Predictions of a model fitted to DFT for materials that may not exist.

At the ML-r2SCAN+rVV10 level, I₂ORb₄ (I4/mmm) shows a predicted band gap of 1.1 eV.
At the ML-r2SCAN+rVV10 level, P-6m2 WN(0001) on Fm-3m Rh2P(111), fit 2 (remark: this method failed a lab check) shows a work of separation of 4.6 J/m².
At the ML-DD-RSH-CAM level, S on Zn's site in CdZnS2 (Pmc21) (remark: further charges may be stable) shows a transition level above valence band (+1/0) of 1.0 eV.
According to ML-r2SCAN+rVV10, ML MoSSe (S side down) on an In (001) electrode has a unrelaxed work of separation of 0.5 J/m².
At the ML-r2SCAN level, Sr₃V₂Ga₆ intermetallic (I4/mmm) shows a shear modulus of 32 GPa.
According to ML-r2SCAN+rVV10, Pnma LaLuO3(100) on P3221 SiO2(01-11) (remark: this method failed a lab check) has a work of separation of 2.3 J/m².
At the ML-r2SCAN level, a neutral vacancy on the Lu sublattice (V_Lu) in Lu₂S₅Sc₄Si (Cm) (Lu-rich limit) shows a formation energy of 1.8 eV.
At the ML-r2SCAN+rVV10 level, amorphous Ti₁₆.₅Hf₁₂La₅.₈O₆₅.₇ (remark: a learned potential made the glass) shows a Young's modulus of 120 GPa.
At the ML-r2SCAN+rVV10 level, RhAu₃Sb₈ (rhodium gold antimonide) (R3̄) shows a bulk modulus of 94 GPa.
At the ML-r2SCAN+rVV10 level, amorphous Fe71Sc16La13 oxide (remark: a learned potential made the glass) shows a density of 5.2 g/cm³.
At the ML-r2SCAN with HSE06 band edges level, Te vacancy in BeAl2Te4 (I-4) (in the growth that favours it most) (remark: further charges may be stable) shows a formation energy with Fermi level in mid gap of 2.4 eV.
According to ML-r2SCAN, the amorphous SiO₂/HfO₂ interface modified by an oxide layer of 50 at.% Mg and 50 at.% Sm on a cation basis (remark: a learned potential made the glass; this method failed a lab check; the HfO2 is largely crystalline) has a threshold shift of -0.43 V.
According to ML-HSE06 + SOC, the AlSb₀.₆₂₅P₀.₃₇₅–Al₀.₁₂₅In₀.₈₇₅As heterointerface, (001) orientation, at the in-plane lattice constant of In₀.₃₇₅Al₀.₆₂₅As (remark: this method failed a lab check) has an electron barrier from the first layer into the second of -0.7 eV.
At the ML-r2SCAN+rVV10 level, amorphous germanium-antimony-tellurium-selenium (47 at.% Ge, 18 at.% Sb, 11 at.% Te and 24 at.% Se) (remark: a learned potential made the glass) shows a Young's modulus of 36 GPa.
At the ML-RPBE level, the (01-18) surface of SrGe(BO3)2 (R-3c) shows an adsorption energy of H by RPBE of 0.7 eV.
At the ML-RPBE level, a (211) slab of CaCrCuAs₂ (calcium chromium copper arsenide) (Im3̄m) shows an adsorption energy of CO by RPBE of -0.9 eV.